Surrogate-model predictions

Calculations on Fm-3m TaN(100) on P63/mmc GaS(0001) with estimated r²SCAN+rVV10 (remark: this method failed a lab check: work of separation) yield a W_sep of 0.99 J/m².

Calculations on Fddd TiSi2(111) on I41/amd YSi2(101) with estimated r²SCAN+rVV10 yield a W_sep of 2.1 J/m².

Calculations on Pd₃B(001) [Pnma]/Si₂N₂O(110) [Cmc2₁] with estimated r²SCAN+rVV10 (remark: this method failed a lab check: work of separation) yield a W_sep of 1.91 J/m².

Calculations on Ti₅Si₃(0001) [P6₃/mcm]/InSiTe₃(0001) [P-31m] with estimated r²SCAN+rVV10 (remark: this method failed a lab check: work of separation) yield a W_sep of 2.3 J/m².

Calculations on MoSi₂(110) [I4/mmm]/TiRu(100) [Pm-3m] with estimated r²SCAN+rVV10 yield a W_sep of 4.6 J/m².

Calculations on Ca₂Ta₂O₇(100) [Fd-3m]/SrMoO₄(001) [I4₁/a] with estimated r²SCAN+rVV10 yield a W_sep of 1.2 J/m².

Calculations on YSi₂(10-11) [P6/mmm]/SrTiO₃(110) [Pm-3m] with estimated r²SCAN+rVV10 (remark: this method failed a lab check: work of separation) yield a W_sep of 1.42 J/m².

Calculations on I41/amd YSi2(101) on P4/mmm NbRu(101) with estimated r²SCAN+rVV10 yield a W_sep of 3.51 J/m².

Calculations on Fm-3m LaSe(100) on Fm-3m TaN(100) with estimated r²SCAN+rVV10 yield a W_sep of 1.22 J/m².

With estimated r²SCAN+rVV10, we obtain for Hf₅Ge₃(10-10) [P6₃/mcm]/LaAlO₃(110) [Pm-3m] (remark: this method failed a lab check: work of separation) a W_sep of 2.68 J/m².

With estimated r²SCAN+rVV10, we obtain for ZrTe(11-20) [P-6m2]/Mo₃Al₂C(110) [P4₁32] a W_sep of 2.37 J/m².

With estimated r²SCAN+rVV10, we obtain for R-3m HgIn(10-14) on Cmc21 MoP2(111) a W_sep of 1.51 J/m².